These calculated values have been blurred a little, so none is exact

Compound	Symmetry	System	Theory	Remark	Result
monoclinic HfO2	P21/c	extra F atom between lattice sites directly beside the Sn_Hf substitutional defect	approximate HSE06	Sn_Hf–F_i can rearrange into a lower defect	transition level for -1/-3 relative to the VBM 4.26 eV
alpha-Al2O3	R-3c	Ga on Al's site next to Ga on Al's site	approximate HSE06	-	transition level above valence band (+1/0) 0.2 eV
m-ZrO2	-	Cl on O's site next to a vacancy of O	approximate HSE06	-	transition level above valence band (0/-1) 4.8 eV
α-quartz SiO2	-	As_Si substitutional defect paired with the As_Si substitutional defect at nearest-neighbour distance	approximate HSE06	the host may rearrange around As_Si–As_Si(0)	transition level above valence band (+2/0) 2.18 eV
wurtzite GaN	P63mc	Sn on Ga's site next to Sn on Ga's site	approximate HSE06	-	transition level above valence band (+2/+1) 3.13 eV
2H-AlN	-	B on Al's site	approximate HSE06	-	location of ε(+1/0) above the valence band edge 0.67 eV
HfZrO4	Pc	complex of Ga on the Hf site and substitutional La on the Zr sublattice, an ordered alloy	approximate HSE06	the host may rearrange around Ga_Hf–La_Zr(0)	0/-2 level relative to the VBM 1.12 eV